Machine-learning estimates, not calculations

2H-WS2 (P6_3/mmc, #194), complex of a titanium dopant on a tungsten site and a sodium dopant on a tungsten site (Ti_W–Na_W) by ML-estimated DFT-HSE06 => binding energy (positive if they attract) (Na_W(-1) + Ti_W(-2) → Na_W–Ti_W(-3)) -0.09 eV